Values estimated by a neural network

With ML-r2SCAN+U, we obtain for Mn2SiO6 (P42/mnm) (remark: without LO-TO splitting) a highest phonon wavenumber at q = 0 (without LO–TO splitting) of 861 cm-1.